Neural-network predictions for known or invented materials (not first-principles results):

We ran ML-r2SCAN+rVV10 on BaNa3SiAs3H6Se9 in C2/c and found that its m$_{h}$* (DOS) is 3.52 mₑ.

When monoclinic Rb$_{2}$Cr$_{4}$O$_{13}$ in P2$_{1}$/c, no. 14 is calculated with ML-r²SCAN, the m$_{h}$* (DOS) is 16.4 mₑ.

When tetragonal Ca$_{2}$MgSi$_{2}$O$_{7}$ (dicalcium magnesium disilicate) in P$\bar{4}$2$_{1}$m, no. 113 is calculated with ML-r²SCAN, the m$_{h}$* (DOS) is 10.3 mₑ.

We ran ML-r2SCAN+rVV10 on monoclinic Cs$_{3}$Sr$_{2}$PaS$_{6}$ in C2/m, no. 12 and found that its m$_{h}$* (DOS) is 6.4 mₑ.

We ran ML-r2SCAN+U on Na2PtO2 in C2/c and found that its m$_{h}$* (DOS) is 5.4 mₑ.

We ran ML-r2SCAN+rVV10 on RbTlY2Cl8 in P2/m and found that its m$_{h}$* (DOS) is 3.84 mₑ.

We ran ML-r²SCAN on tetragonal In$_{2}$CuO$_{4}$ in P4/ncc, no. 130 and found that its m$_{h}$* (DOS) is 10.5 mₑ.

When orthorhombic Co$_{3}$OF$_{5}$ in Amm2, no. 38 is calculated with ML-r2SCAN+U, the m$_{h}$* (DOS) is 9.6 mₑ.

We ran ML-r2SCAN+rVV10 on monoclinic K$_{3}$InSb$_{2}$ in P2$_{1}$/c, no. 14 and found that its m$_{h}$* (DOS) is 3.60 mₑ.

We ran ML-r2SCAN+rVV10 on monoclinic Tm(OH)$_{2}$F in P2$_{1}$/m, no. 11 and found that its m$_{h}$* (DOS) is 2.67 mₑ.

We ran ML-r²SCAN on rhombohedral Ag$_{2}$Ta$_{4}$O$_{11}$ in R$\bar{3}$c, no. 167 and found that its m$_{h}$* (DOS) is 8.9 mₑ.

When monoclinic CaCd$_{3}$F$_{8}$ in Cm, no. 8 is calculated with ML-r²SCAN, the m$_{h}$* (DOS) is 9.2 mₑ.

We ran ML-r2SCAN+rVV10 on triclinic C$_{36}$H$_{34}$N$_{2}$BiO$_{6}$ in P$\bar{1}$, no. 2 and found that its m$_{h}$* (DOS) is 7.7 mₑ.

When monoclinic Na$_{8}$Be$_{4}$Ge$_{4}$SbAs$_{7}$ in P2$_{1}$/c, no. 14 is calculated with ML-r²SCAN, the m$_{h}$* (DOS) is 1.39 mₑ.

We ran ML-r2SCAN+rVV10 on monoclinic C$_{2}$H$_{9}$N$_{4}$O$_{5}$As in Pm, no. 6 and found that its m$_{h}$* (DOS) is 8.5 mₑ.

When K3NaCaCl6 in R-3c is calculated with ML-r²SCAN, the m$_{h}$* (DOS) is 10.6 mₑ.

We ran ML-r2SCAN+U on AgPdCrO4 in P4122 and found that its m$_{h}$* (DOS) is 8.2 mₑ.

When orthorhombic TaO$_{2}$Cl (tantalum dioxide chloride) in Cmcm, no. 63 is calculated with ML-r2SCAN+rVV10, the m$_{h}$* (DOS) is 5.9 mₑ.

When Ag2ScInS4 in I-4 is calculated with ML-r2SCAN+rVV10, the m$_{h}$* (DOS) is 5.9 mₑ.

We ran ML-r2SCAN+rVV10 on C18H16B2F8Fe4 in P-1 and found that its m$_{h}$* (DOS) is 22.1 mₑ.

When tetragonal CsLu(BH$_{4}$)$_{4}$ in I4$_{1}$/a, no. 88 is calculated with ML-r²SCAN, the m$_{h}$* (DOS) is 13.8 mₑ.

When trigonal KCoBeH$_{6}$ in P312, no. 149 is calculated with ML-r²SCAN, the m$_{h}$* (DOS) is 29.2 mₑ.

When triclinic ScZnNiAgB$_{4}$O$_{12}$ in P$\bar{1}$, no. 2 is calculated with ML-r2SCAN+U, the m$_{h}$* (DOS) is 5.5 mₑ.

We ran ML-r²SCAN on triclinic KNaTlCuO$_{4}$ in P$\bar{1}$, no. 2 and found that its m$_{h}$* (DOS) is 6.5 mₑ.

When trigonal ZnIn$_{2}$SnO$_{6}$ in P$\bar{3}$m1, no. 164 is calculated with ML-r2SCAN+rVV10, the m$_{h}$* (DOS) is 10.1 mₑ.

We ran ML-r2SCAN+U+rVV10 on cubic Ra$_{2}$CeOsO$_{6}$ in Fm$\bar{3}$m, no. 225 and found that its m$_{h}$* (DOS) is 4.4 mₑ.

When monoclinic AgIn$_{2}$S$_{3}$I in Cm, no. 8 is calculated with ML-r2SCAN+rVV10, the m$_{h}$* (DOS) is 2.45 mₑ.

We ran ML-r2SCAN+rVV10 on orthorhombic Ge$_{7}$H$_{4}$P$_{2}$O$_{2}$ in P2$_{1}$2$_{1}$2$_{1}$, no. 19 and found that its m$_{h}$* (DOS) is 2.06 mₑ.

We ran ML-r2SCAN+rVV10 on orthorhombic K$_{2}$TiPoS$_{2}$ in Cmcm, no. 63 and found that its m$_{h}$* (DOS) is 1.39 mₑ.

We ran ML-r2SCAN+U on rhombohedral K$_{2}$Mn(HfO$_{3}$)$_{2}$ in R$\bar{3}$m, no. 166 and found that its m$_{h}$* (DOS) is 10.1 mₑ.

We ran ML-r2SCAN+rVV10 on triclinic Sr$_{4}$SeS$_{3}$ in P1, no. 1 and found that its m$_{h}$* (DOS) is 1.63 mₑ.

When monoclinic Mg$_{14}$Nb$_{2}$Si$_{8}$O$_{35}$ in C2, no. 5 is calculated with ML-r²SCAN, the m$_{h}$* (DOS) is 10.3 mₑ.